Estimates, from a fitted model

# ML-estimated refractive index n; ML-estimated band gap [electronvolts]; ML-estimated average atomic volume [Å³]; ML-estimated bulk modulus [GPa]
RbYMo₂O₈ is 1.87 3.79 15.80 51
CsS₂Sc is 2.33 3.18 25.8 50
AuLi₂SO₄F₃ is 1.61 3.09 12.71 27
hexagonal ZnKCl₃ (P6₃/mmc) is 1.62 5.96 26.3 17
NCs₄ZnBP₂O₈ is 1.64 5.26 18.27 34
AgScCe₂O₅ is 2.17 2.58 14.33 130
Cr₂Rb₃Cs₃Cl₁₂ is 1.67 2.66 31.2 17
K5NaIn6AlF27 is 1.40 7.12 14.99 42
Ge₃As₂ is 4.49 0.78 21.4 50
Ca₂Tl₂S₃O₁₂ is 1.67 5.37 14.83 35
MoCaSO₇ is 1.72 3.76 14.13 36
Ba2MgAs2(H2O5)2 is 1.70 5.28 12.03 57
LiSi₃BO₈ is 1.58 8.18 10.81 80
CSN is 1.85 3.67 17.87 8
Cr₂BaSi₂O₈ is 1.85 3.12 12.59 100
K4Na3Y3Re2F24 is 1.43 3.63 14.49 47
N₂H₈ZnF₄ is 1.44 7.05 8.09 32
MgGeSb₂ is 3.46 0.88 30.4 49
LuV3O9 is 2.02 2.68 14.06 61
NiH₄NF₃ is 1.49 4.79 8.33 34
LiAlI4 is 1.93 4.61 37.8 12
AlPm₆CaDyO₁₃ is 1.98 5.36 14.78 140
BaF₆MgSr is 1.45 9.71 14.85 61
AgKC₂S₂ is 2.02 2.92 21.4 20